Estimated by a model fitted to DFT

crystal  space group  system  method  remark  result
SiC  P63mc  interstitial P atoms with charge +2, 4H  ML-estimated HSE06  -  kinetic barrier to long-range diffusion 1.89 eV
silicon  -  Cl_i-Mn_i complex  ML-HSE06  -  binding energy (positive if they attract) (between neutral defects) 1.31 eV
zinc-blende GaP  -  Ba_Ga-O_i pair  ML-HSE06  shallow levels aren't counted  ε(+1/0) − E_V 0.38 eV
polar orthorhombic HfO2  Pca21  Ti_Hf substitution beside Be substituting for Hf  surrogate HSE06  shallow levels aren't counted  transition level for +1/0 relative to the VBM 0.85 eV